Machine-learning estimates, not calculations

ML-HSE06 gives the C_N-Nb_B complex in zinc-blende BN a pair binding energy for a Fermi level at the valence band's top of 0.94 eV.
ML-HSE06 gives a vacancy of Si next to interstitial Cr in diamond cubic Si [Fd-3m] a binding energy for all-neutral constituents of 2.87 eV.
ML-HSE06 predicts that substitutional Mo on the Ga site in the first coordination shell of a single S atom replacing O in β-Ga2O3 has a binding energy (positive if they attract) (between neutral defects) of 0.06 eV.
estimated HSE06 predicts that a complex of Lu substituting for Si and Ti at a Si site in beta-Si3N4 (remark: shallow levels aren't counted) has a E(+1/0) − E_VBM of 0.3 eV.
ML-r2SCAN predicts that Hf migration by the interstitial mechanism in GaP [F-43m] (zinc-blende, charge +2) has a migration barrier of 1.58 eV.
ML-predicted HSE06 predicts that a vacant O site next to interstitial Cu in bixbyite Sc2O3 has a reaction energy gain for v_O(0) + Cu_i(0) → v_O–Cu_i(0) of 1.56 eV.
ML-predicted HSE06 gives substitutional Te on the O site paired with interstitial N at nearest-neighbour distance in rutile GeO2 a binding energy for Te_O(0) + N_i(-1) → Te_O–N_i(-1) of 0.18 eV.
ML-estimated HSE06 predicts that the first-neighbour pair formed by Be substituting for Hf and substitutional S on the O site in monoclinic HfO2 (remark: shallow levels aren't counted) has a +4/+2 level, VBM-referenced of 1.58 eV.